Machine-learning estimates, not calculations

A complex of Cd on the B site and Mo replacing a B atom in cubic BN was studied in ML-HSE06, where its charge-conserving binding energy for Cd_B(0) + Mo_B(+2) → Cd_B–Mo_B(+2) equals 1.95 eV. Within surrogate HSE06, a H_i interstitial beside tungsten replacing an aluminum atom in wurtzite AlN [P63mc] is found to have a stabilization energy of the pair in W_Al(+3) + H_i(+1) → W_Al–H_i(+4) of -1.53 eV. Within surrogate HSE06, a nearest-neighbor pair of a Fe interstitial and Sr on the Si site in ZrSiO4 [I41/amd] (remark: shallow levels aren't counted) is found to have a thermodynamic charge transition level (+1/0) from the valence band of 2.29 eV. Within ML-HSE06, a vacancy of Hf next to interstitial Be in monoclinic HfO2 [P21/c] is found to have an energy released by the reaction v_Hf(-1) + Be_i(+2) → v_Hf–Be_i(+1) of 2.73 eV. Within estimated HSE06, the Sb_Si-Mn_i pair in Si-I (remark: shallow levels aren't counted) is found to have a ε(+1/0) referenced to the valence band edge of 1.01 eV. Within ML-estimated HSE06, a single Ga vacancy in the first coordination shell of a single As atom replacing Ga in zinc-blende GaAs (remark: shallow levels aren't counted) is found to have a (-1/-2) level measured from the valence band maximum of 1.19 eV. Within ML-estimated HSE06, Zn occupying one La site next to one Se atom in place of a host O atom in A-La2O3 (remark: shallow levels aren't counted) is found to have a CBM-referenced depth of ε(+5/+3) of 4.28 eV. Cu on Ca's site next to Y on Ca's site in fluorite CaF2 was studied in estimated HSE06, where its binding energy of the complex formed via Cu_Ca(0) + Y_Ca(+1) → Cu_Ca–Y_Ca(+1) equals 0.23 eV. The Mn_W–V_W complex in W (bcc) was studied in surrogate r2SCAN, where its rate-limiting migration barrier equals 1.96 eV. A complex of a Cd_Si substitution and a copper atom at an interstitial site in quartz (SiO2) [P3221] was studied in ML-predicted HSE06, where its fixed-charge binding energy (q = -1) equals 2.82 eV. Within ML-estimated HSE06, a Ga_In substitution paired with Si in place of one O atom in bixbyite In2O3 [Ia-3] (remark: shallow levels aren't counted) is found to have a transition level above valence band (+4/+2) of 1.86 eV. Within ML-HSE06, the C-on-O substitution next to the Mn interstitial in hexagonal GeO2 is found to have a binding energy (positive if they attract) (C_O(+2) + Mn_i(+2) → C_O–Mn_i(+4)) of -1.21 eV.